ML-r²SCAN predicts that a Ni5Ga3/Si(111) Schottky contact, with segregated Pd has an interface energy per unit area of -0.01 J m⁻².
ML-r²SCAN predicts that RbInSe2 (I4/mcm) has a formation enthalpy of -1.11 eV per atom.
ML-r2SCAN+U predicts that YBO2F2 (Aea2) has a B_0 of 128 GPa.
ML-r²SCAN gives Be3ZnCu12O16 (No. 12) an effective hole mass of 2.67 m0.
ML-r2SCAN+rVV10 gives PdBi4 (No. 65) a predicted band-gap energy of 0.00 eV.
ML-HSE06 predicts that Cu5BiN5 (No. 12) has a predicted band-gap energy of 0.00 eV.
ML-r2SCAN+rVV10 predicts that Rb3Mg2Br6Cl (P63) has a formation enthalpy of -1.93 eV per atom.
ML-r2SCAN with hybrid band edges predicts that the InAlAs2–a-Al0.6Hf0.4O1.46N0.16 interface (remark: a learned potential made the glass; this method failed a lab check) has a conduction band discontinuity (Al0.6Hf0.4O1.46N0.16 relative to InAlAs2) of 1.87 eV.
ML-G0W0 with spin-orbit coupling gives CaLa2O4 (No. 227) a predicted band-gap energy of 5.80 eV.
ML-r²SCAN predicts that amorphous Hf64Si22Ta14 oxide (remark: a learned potential made the glass) has a dielectric constant κ (static) of 14.2.
ML-HSE06 gives Na2Ba2Se3 (R-3m) a predicted band-gap energy of 3.23 eV.
an ML model of a learned potential predicts that amorphous La38Si31Al26Ti5 oxide has a density of 4.23 g/cm^3.
ML-HSE06+SOC gives the InAs0.8125Sb0.1875/Al0.375Ga0.625Sb interface, pseudomorphic on GaSb(110) (remark: this method failed a lab check) a CBM of Al0.375Ga0.625Sb relative to InAs0.8125Sb0.1875 of 1.18 eV.
ML-HSEsol gives Si3As4 (I-42m) a static relative permittivity of 13.1.
ML-r2SCAN+rVV10 predicts that the hexagonal GaN(10-10)/ScN(100) interface (remark: this method failed a lab check) has a work of separation per unit area of 1.27 J m⁻².
ML-r2SCAN+rVV10 predicts that Ba7Sr2Zn3Ga3Pd2 (No. 3) has a predicted band-gap energy of 0.00 eV.
ML-r²SCAN gives the Si2S (110) surface (No. 63) a surface energy per unit area of 0.38 J m⁻².
ML-HSE06 predicts that Rb3Co2F7 (No. 65) has a predicted band-gap energy of 5.08 eV.
ML-r²SCAN predicts that aluminum containing dissolved vanadium at 750 kelvin has an intergranular segregation free energy of -0.22 eV.
ML-r²SCAN predicts that ZrSc2 (No. 227) has an intrinsic resistivity at 300 K of 91 μΩ-cm.
an ML model of a dielectric-dependent hybrid+SOC predicts that the SrZrO3/BaTi0.25Ge0.75O3 interface, pseudomorphic on BaHf0.75Sn0.25O3(001) (remark: this method failed a lab check) has a VBM of SrZrO3 relative to BaTi0.25Ge0.75O3 of -0.78 eV.
ML-r²SCAN predicts that La5AgTe4 (No. 71) has a shear modulus of 24.6 GPa.
ML-r²SCAN gives a HfNi2Ga/AlSb(001) Schottky contact an interface energy per unit area of 0.62 J m⁻².
ML-r2SCAN+rVV10 with HSE06 band edges gives the rhombohedral InSe(0001)/WSe2(0001) interface, fit 2 a VBM of InSe relative to WSe2 of -0.55 eV.